monolayer PdSe2 on VN(100) / ML-r2SCAN+rVV10 / unrelaxed separation energy per unit area 0.9 J m-2
PaRhSe4 (space group No. 12) / ML-r2SCAN+rVV10 (remark: without LO-TO splitting) / highest optical phonon frequency at Γ 246 cm-1
ZnLaSi (space group No. 194), Zn_Si + Si_Zn antisite pair, charge: 0 / ML-r2SCAN / close anti-site pair energy 0.5 eV
Zr7Ca2O16 (space group No. 148), zirconium-site vacancy / ML-HSE06 (remark: further charges may be stable) / (+1/0) thermodynamic transition level above the valence band edge 1.2 eV
Ga0.5In0.5Sb/AlSb0.75As0.25 heterojunction on a (001) In0.875Al0.125As substrate / ML-HSE06 + SOC (remark: this method failed a lab check) / valence band step from AlAs0.25Sb0.75 to In0.5Ga0.5Sb 0.8 eV
Zn3Be2O5 (space group No. 65), T = 300 K / ML-r2SCAN / isotopically pure κ_ph 12 W/(m·K)
CaI2(0001) (P-3m1)/RbAgO(101) (I4/mmm) interface / ML-r2SCAN+rVV10 (remark: this method failed a lab check) / work of separation 0.1 J m-2
Nb4Ge3 (space group No. 62), Ge_Nb + Nb_Ge antisite pair, charge: 0 / ML-r2SCAN / close anti-site pair energy 3.2 eV